Q: What does ML-r2SCAN with HSE06 band edges give for IrGa on CdTe(001) (remark: this method failed a lab check)?
A: The electron barrier is 0.39 eV.

Task: estimate the ML-r2SCAN with HSE06 band edges result for c-BN(001) covered by YPt2 (remark: this method failed a lab check).
Answer: electron barrier 3.89 eV